Predictions of a model fitted to DFT for real and hypothetical materials (not calculations).

ML-HSE06 + SOC run on junction between Al0.5625Ga0.4375As and In0.5Al0.5P on GaAs0.5625Sb0.4375(110) (remark: this method failed a lab check) finished: ΔEv (Al0.5625Ga0.4375As relative to In0.5Al0.5P) = 0.44 eV
ML-HSE06 on a learned potential's paths run on tetragonal Lu2C2S7 [P41212], Lu vacancy (v_Lu) diffusion, ion charge: 3, path: the easiest finished: activation barrier for hopping = 1.24 eV
ML-r2SCAN+rVV10 with HSE06 band edges run on orthorhombic ZrPtGe(100)/orthorhombic LaYO3(110) interface, fit 4 (remark: this method failed a lab check) finished: n-type Schottky barrier = 2.15 eV
ML-r2SCAN+rVV10 run on tetragonal ZnLa2Sb4 (112) [P-4m2] finished: work function φ = 4.12 eV
ML-r2SCAN meta-GGA run on cubic In2HgSe4 [Fd-3m], evaluated at temperature T = 300 K finished: lattice contribution to thermal conductivity in the isotopically pure limit = 1.26 W/mK
ML-r2SCAN+U run on cubic NbCrBa2O6 [Fm-3m] finished: formation energy = -3.12 eV/atom
ML-r2SCAN meta-GGA run on monoclinic Zn3Au6Co2 [C2/m] finished: bare plasma frequency ωpl = 4.96 eV
ML-r2SCAN meta-GGA run on Os3Pt on amorphous HfO2 with 7 O/nm² between them (remark: a learned potential made the glass) finished: unrelaxed Wad = 1.97 J m⁻²